Surrogate-model predictions for materials that may not exist (not simulated directly):

tetrapotassium diphosphate in #14 by ML-r2SCAN => bulk modulus 36.3 GPa
Au7GaGe2 in #65, (221) surface plane by ML-r2SCAN => work function 4.80 eV
LaCoW2O8 in #2 by ML-r²SCAN, quasi-harmonic to first order => mean linear thermal expansion at 300 K by r2SCAN 5.4 10⁻⁶/K
a-Ba0.5Ta0.5O1.5N0.17/GaN gate stack by ML-r²SCAN with hybrid band edges (remark: a learned potential made the glass; this method failed a lab check) => electron barrier 1.77 eV
α-GaF3(11-20) with a tetragonal SnO(001) overlayer by ML-r²SCAN+rVV10 with HSE06 band edges => valence offset (film less substrate) 6.73 eV
Hf3Sb2N2 in R-3m, (01-18) surface by ML-r2SCAN => work function 3.97 eV
RbCa2Bi3O9 in #164 by ML-r2SCAN => energy of formation -1.71 eV per atom
Cu2ZnSiTeS3 in P1 by ML-HSE06+D3 => predicted band gap 2.30 eV